Surrogate-model predictions for possibly hypothetical materials (not calculations):

We ran ML-r2SCAN+rVV10 with HSE06 band edges on the point defect Fe_Sn in monoclinic Ni1 S4 Sn3 (space group Pm, No. 6) (under the most favorable growth conditions for the defect) (remark: further charges may be stable) and found that its charge-state 0 formation energy (EF at the VB maximum) is 1.0 eV.
We ran ML-r2SCAN with HSE06 band edges on interstitial H in K3OsNb2O6(BO3)2 (space group Ima2) (in the growth that favours it most) (remark: further charges may be stable) and found that its charge-state 0 formation energy (EF at the VB maximum) is 1.0 eV.
We ran ML-r2SCAN with HSE06 band edges on the point defect Siᵢ in monoclinic BaSiO₃ (barium metasilicate) (space group P2₁/c, No. 14) (under the most favorable growth conditions for the defect) (remark: further charges may be stable) and found that its charge-state 0 formation energy (EF at the VB maximum) is 4.9 eV.
When the point defect Tb_Mg in tetragonal MgSiAs₂ (magnesium silicon arsenide) (space group I4̄2d, No. 122) (under the most favorable growth conditions for the defect) is calculated with ML-r2SCAN with HSE06 band edges (remark: further charges may be stable), the charge-state 0 formation energy (EF at the VB maximum) is 2.6 eV.
When the point defect Ge_As in monoclinic Al2 As3 In1 (space group Cc, No. 9) (under the most favorable growth conditions for the defect) is calculated with ML-r2SCAN+rVV10 with HSE06 band edges (remark: further charges may be stable), the charge-state 0 formation energy (EF at the VB maximum) is 1.2 eV.
When the point defect Hg_Pb in tetragonal Hg3 Pb1 S4 (space group I4̄2m, No. 121) (under the most favorable growth conditions for the defect) is calculated with ML-r2SCAN+rVV10 with HSE06 band edges (remark: further charges may be stable), the charge-state 0 formation energy (EF at the VB maximum) is 0.2 eV.
We ran ML-r2SCAN with HSE06 band edges on the point defect La_Hg in orthorhombic Hg1 S2 Zn1 (space group Pmn2₁, No. 31) (under the most favorable growth conditions for the defect) (remark: further charges may be stable) and found that its charge-state 0 formation energy (EF at the VB maximum) is 1.7 eV.
We ran ML-r2SCAN with HSE06 band edges on the point defect Mg_Cu in orthorhombic Cu2 Ge1 Hg1 S4 (space group Pmn2₁, No. 31) (under the most favorable growth conditions for the defect) (remark: further charges may be stable) and found that its charge-state 0 formation energy (EF at the VB maximum) is 1.0 eV.